Machine-learning estimates for possibly hypothetical materials:

Calculations on Rb2ReI2Br4 (space group I4/m) with ML-r2SCAN+rVV10 yield a G-modulus of 7.2 GPa.

With ML-PBEsol, we obtain for LaAgZnGe2 (space group I-4m2) a G-modulus of 36.3 GPa.

With ML-r2SCAN+rVV10, we obtain for RbAsSeO6 (space group P312) a G-modulus of 36.1 GPa.

Calculations on Y2ThTiO7 (space group Cmcm) with ML-r2SCAN+rVV10 yield a G-modulus of 83 GPa.

Calculations on SrY2Te4 (space group Cmcm) with ML-r2SCAN+rVV10 yield a G-modulus of 20.3 GPa.

With ML-r2SCAN, we obtain for La3Ni2Zn9 (space group Immm) a G-modulus of 26.9 GPa.

Calculations on Ni6CdSnN2 (space group Fm-3m) with ML-r2SCAN yield a G-modulus of 66 GPa.

With ML-r2SCAN, we obtain for Zr2Al2FeCo15 (space group F-43m) a G-modulus of 61 GPa.